Estimates, from a fitted model

# ML-estimated highest phonon frequency [cm-1]; ML-estimated elastic modulus [GPa]; ML-estimated polycrystalline shear modulus [GPa]; ML-estimated bulk modulus K [GPa]; ML-estimated thermal conductivity [W/m·K]
C0.7Os0.3: 1022 478 200 360 66
Fe₂.₉₃Zr₀.₀₇O₄: 643 167 60 180 5.6
PrGa₃Tb₄O₁₂: 724 180 69 160 2.98
PtK₂P₄Cl₂O₈: 1196 29.5 12 19 1.58
BrCl₅: 485 10.6 4.1 6.7 0.97
Sn₃AsO₅F: 809 56 23 38 2.28
Ir₂Ca₃Cl₆O₂₂: 1064 37.3 15 31 1.85
Cs₂NaSc₀.₀₅Y₀.₉₅Cl₆: 290 28.5 11 21 0.80